formula & symmetry & theory & remark & predicted energy band gap [eV] \\
\hline
calcium niobium gallium silicate & P3 & ML-HSE06 & - & 5.44 \\
GaBi$_{25}$O$_{39}$ & P1 & ML-GW (G0W0@r²SCAN) & - & 3.57 \\
BiGaMnSe$_{4}$ & I-4 & ML-HSE06 & - & 2.22 \\
Ta2SiO7 & C2/c & ML-HSE06 & - & 4.94 \\
BaAgAuF6 & C2 & ML-HSE06 & - & 1.77 \\
IrCrMgO$_{6}$ & P-31c & ML-HSE06 & - & 0.37 \\
Pb$_{2}$TeCl$_{2}$ & P2$_{1}$ & ML-HSE06 & - & 2.08 \\
yttrium tribromide & R-3 & ML-HSE06 & - & 5.06 \\
PrSm2DyTe6 & P1 & ML-HSE06 & 4f levels left out & 1.37 \\
SnLiP & R3m & ML-DD-r²SCANH with spin-orbit coupling & - & 1.01 \\
Ta$_{2}$Hf$_{3}$K$_{6}$F$_{28}$ & P-3m1 & ML-DD-RSH-CAM with spin-orbit coupling & - & 11.00 \\
Hf$_{2}$K$_{5}$F$_{13}$ & C2/m & ML-HSE06 & - & 8.85 \\
AgLaTe$_{2}$ & P-42$_{1}$m & ML-HSE06 & - & 1.64 \\
YBiSe$_{3}$ & Cmcm & ML-HSE06 & - & 1.51 \\
ordered Mg$_{0.75}$Cd$_{0.125}$Hg$_{0.125}$Se & P2$_{1}$ & ML-HSE06 & - & 2.73 \\
LuPd$_{2}$Rb$_{2}$Te$_{4}$ & P312 & ML-HSE06 & - & 0.00 \\
K$_{3}$H$_{8}$C$_{8}$I$_{5}$ & P-4m2 & ML-HSE06 & - & 3.32 \\
Sr6Mg2Sb2Te5 & R-3m & ML-HSE06 & - & 1.81 \\
Pt$_{9}$Zn$_{4}$Al$_{8}$Zr$_{3}$La$_{6}$ & P-3m1 & ML-HSE06 & - & 0.00 \\
ordered K$_{1.8}$Rb$_{1.2}$MoF$_{8}$ & Pmm2 & ML-HSE06 & - & 1.71 \\
AcP$_{5}$ & P2$_{1}$/m & ML-GW (G0W0@r²SCAN) & - & 0.85 \\
PtNiFe$_{2}$N & P4/mmm & ML-HSE06 & - & 0.00 \\
CrWS$_{6}$ & Pc & an ML model of an optimally tuned hybrid with spin-orbit coupling & - & 1.45 \\
NiLaO$_{3}$ & R-3 & ML-HSE06 & - & 1.19 \\
C$_{12}$H$_{11}$IP$_{2}$O & P1 & ML-HSE06 & - & 3.87 \\
Li2CaHfO4 & P3121 & ML-HSE06 & - & 5.94 \\
KSiP$_{5}$S & P6$_{3}$/mmc & ML-HSE06+D3 & - & 1.69 \\
U3Tl9Bi11Te3S24 & P-1 & ML-G0W0 with spin-orbit coupling & - & 1.01 \\
MgLiB$_{13}$C & Ima2 & ML-HSE06 & - & 2.63 \\
VCoO$_{4}$ & P2$_{1}$/m & ML-HSE06 & - & 2.85 \\
ScPS & I4/mmm & ML-HSE06 & - & 0.00 \\
PtRb$_{2}$Po$_{2}$ & C2 & ML-G0W0 with spin-orbit coupling & - & 1.24 \\